# Output of a DFT surrogate for possibly hypothetical materials

When a tetragonal Mo<sub>2</sub>N(001) contact on post-perovskite CaPtO<sub>3</sub>(010) is calculated with ML-r²SCAN+rVV10 with HSE06 band edges (remark: this method failed a lab check), the E<sub>c</sub> − E<sub>F</sub> at the interface is 1.0 eV.

We ran ML-r²SCAN+rVV10 with HSE06 band edges on SiC(110) [F-43m] grown on sulvanite-type Cu<sub>3</sub>TaTe<sub>4</sub>(100) and found that its valence band discontinuity ΔE<sub>v</sub> (positive if higher in the film) is -0.7 eV.